These calculated values have been blurred a little, so none is exact

monoclinic HfO2 in P21/c, Ta replacing a Hf atom beside a Sc atom occupying a Hf site
functional: approximate HSE06
binding energy of the 0 complex: 0.18 eV